ML estimates for real and hypothetical materials (not simulated directly)

When tetragonal RuBi₃Si₂ (P4mm) is calculated with ML-r2SCAN, the formation energy per atom is 0.04 eV/atom.
When orthorhombic yttrium tritelluride (YTe₃) (Cmcm) is calculated with ML-PBEsol+SOC, the bulk resistivity at room temperature is 20.5 μΩ cm.
We ran ML-r²SCAN+rVV10 on Be5Te4O (P3m1) and found that its rigidity modulus is 44.1 GPa.
When a film of CoSi on BeTe(110) is calculated with ML-r2SCAN, the interface energy per unit area is 2.07 J/m².